# Learned estimates of DFT results for known or invented materials

When InSn₃Se₄ (Pm3̄m, no. 221) is calculated with ML-r2SCAN, the bulk modulus B0 is 52 GPa.
When Al₃Co₂Fe (P4/mmm, no. 123) is calculated with ML-r2SCAN, the resistivity ρ at 300 K is 9.7 micro-ohm cm.
We ran an ML model of a dielectric-dependent hybrid + SOC on the β-Ga₁.₅Al₀.₅O₃/β-AlGa₀.₅In₀.₅O₃ heterojunction, coherently strained to (010)-oriented β-Ga₂O₃ (remark: this method failed a lab check) and found that its CBO (β-AlIn₀.₅Ga₀.₅O₃ relative to β-Al₀.₅Ga₁.₅O₃) is -0.44 eV.
When Ba0.5Sr0.5HfO3/BaSn0.5Ge0.5O3 on BaSnO3(001) is calculated with an ML model of a dielectric-dependent hybrid + SOC (remark: this method failed a lab check), the CBO (BaSn₀.₅Ge₀.₅O₃ relative to Ba₀.₅Sr₀.₅HfO₃) is -3.83 eV.
When amorphous Ti67Y33 oxide is calculated with ML-r2SCAN+rVV10 (remark: a learned potential made the glass), the density ρ is 4.42 g cm⁻³.
We ran ML-r2SCAN on a-Ta₃₁.₃O₄₉.₅N₁₉.₂ (remark: a learned potential made the glass) and found that its predicted band gap Eg including band-tail states is 2.55 eV.
We ran ML-r2SCAN with HSE06's shift on a-Ta₂₇.₈₃Ge₀.₈₆O₇₁.₃₁ (remark: a learned potential made the glass; this method failed a lab check) and found that its predicted band gap energy by the Tauc method is 4.67 eV.
We ran ML-r2SCAN on a dilute Ni solute in In (I4/mmm) and found that its E_sol relative to the pure solute element is 0.95 eV.